Estimates for ideal, clean interfaces

formula; method; remark; work of separation W_sep [J m-2]
LaSb (100) [Fm-3m] on a LaTe (100) [Fm-3m] substrate; ML-estimated r2SCAN+rVV10; -; 1.4
Nb₅Te₄ (110) [I4/m] on a HfSe₂ (0001) [P-3m1] substrate; ML-estimated r2SCAN+rVV10; this method failed a lab check: work of separation; 0.34
NbRu (101) [P4/mmm] on a V₃Si (100) [Pm-3n] substrate; ML-estimated r2SCAN+rVV10; -; 4.77
Mo₅Ge₃ (110) [I4/mcm] on a Rb₂PtS₂ (011) [Immm] substrate; ML-estimated r2SCAN+rVV10; this method failed a lab check: work of separation; 0.56